Estimates, from a fitted model

ML-estimated band gap E_g [eV]
Ag0.7Li0.3S 1.49
Te0.89ZrS1.11 [P-3m1] 0.75
Ba2GdInS5 2.90
Ba2MoO5 3.48
Fe3CuTe3Se 0.32
TeTlBiSe 0.05
TlBi5S8 0.90
Li2Si0.08Ge0.92O3 5.95
In0.635Ag0.665Ge0.36Se0.8S1.2 1.96
Cs3Bi1.76Sb0.24Br9 2.54
Ge0.7TePb0.3 0.51
AgSbZnS3 1.91
Y0.04La0.96N 1.43
Cs3Ga3Sn2S10 2.90
Cs2CuBr2Cl2 1.91
Sr3In2As4 0.81
BaY2O4 5.22
Cs3TaAl2W4O19 3.68
Ba3CdOsO6 0.69
Sr3Li6Nb6Pd2O25 2.34
LiTa3(LaO3)4 1.80
Ga3As1.31P1.69 2.03
InH7C3S2 3.73
Cd1.007Te0.945As0.049 1.34
MgAl6Zn3Se13 3.39
RbLuAlP5O16 7.56
Ca2.99Mg0.01Cu5Si9O26 3.40
Al0.74In0.26As 2.08
Ge0.76TePb0.24 0.50
MnCo0.3Ni0.7O3 1.52
HgS0.64Se0.36 0.66
Hf0.94As0.06Te2 0.33